monoclinic Na4Co2Cu3SbO10(010) surface (No. 8); ML-r²SCAN+U; surface energy: 1.1 J/m2
monoclinic Cs2Na4Cd3Si3P8 (No. 5); ML-DFT-r2SCAN; estimated band gap: 1.5 eV
amorphous Al0.81Nb0.14Si0.05Ox; ML-r²SCAN+rVV10 (remark: a learned potential made the glass); density: 3.5 g/cm³
cubic RhCuAl2(210) surface (No. 225); an ML model of the study of adsorption in HSE06 (starting from r²SCAN's structures); adsorption energy of H by HSE06: -0.4 eV
Nb3Te/Ge (110) metal-semiconductor junction; ML-DFT-r2SCAN; interface energy: 0.5 J/m²
cubic Al (aluminum) (No. 225), single cobalt impurity atom; ML-DFT-r2SCAN; heat of solution from its element: -0.7 eV
crystalline TiN/amorphous Al2O3 interface, interfacial oxygen 4.5 nm⁻²; ML-DFT-r2SCAN (remark: a learned potential made the glass); unrelaxed work of separation: 4.0 J/m²
rhombohedral Ac3Bi9Mo2O24 (No. 148); ML-DFT-r2SCAN; hole mass: 3 m_e
rhombohedral Mn4P6ON12 (No. 166); ML-r²SCANh; electronic permittivity: 4.4
Hf6SnO2F22 (P63mc); ML-DFT-r2SCAN; electron effective mass: 16 m_e
Rb6WN4 (P63mc); ML-DFT-r2SCAN; hole mass: 5 m_e
monoclinic Ag2HgGeS4 (No. 7), germanium-site indium (In_Ge); ML-r²SCAN with HSE06 band edges (remark: further charges may be stable); transition level above valence band (0/-1): 0.1 eV
CoSn2/Si (110) metal-semiconductor junction; ML-r²SCAN with HSE06 band edges (remark: this method failed a lab check); electron barrier: 0.6 eV
CuAl2O3(OH) (P21/m); ML-DFT-r2SCAN; bulk modulus: 164 GPa
V (110)/Ni2B (112) (CuAl2 type); ML-r²SCAN+rVV10 (remark: this method failed a lab check); work of separation: 5.2 J/m²
CuPd (110)/MgO (001) (rock salt type); ML-r²SCAN+rVV10 with HSE06 band edges; electron barrier: 3.9 eV
hexagonal Y4Rh3Pd (No. 190); ML-DFT-r2SCAN; plasma frequency: 3.2 eV
rhombohedral Dy3YZr3TiO14 (No. 148); ML-DFT-r2SCAN; hole mass: 2.5 m_e
monoclinic Cu2CdGeTe3Se (No. 8), hydrogen interstitial defect (H_i); an ML model of the study of a defect (r²SCAN+rVV10, against HSE06's band edges) (remark: further charges may be stable); defect's formation energy in mid-gap, under the growth that favours it: 1.7 eV
Ga0.375In0.625As/Al0.75Ga0.25As0.3125Sb0.6875 heterostructure, (110) orientation, at the in-plane lattice constant of GaSb; ML-HSE06 with spin–orbit coupling (remark: this method failed a lab check); electron barrier from the first layer into the second: 1.4 eV
CoReSi4 (I41/amd); ML-DFT-r2SCAN; shear modulus: 80 GPa
tetragonal LiAuGa2Te4 (No. 121); ML-r²SCAN+rVV10; electron effective mass: 0.09 m_e
Zn(0001) on CaTiO3(100) (orthorhombic perovskite structure); ML-r²SCAN+rVV10 (remark: this method failed a lab check); work of separation: 0.6 J/m²
orthorhombic TiNbGe2Bi2P6 (No. 47); ML-DFT-HSE06; estimated band gap: 0.0 eV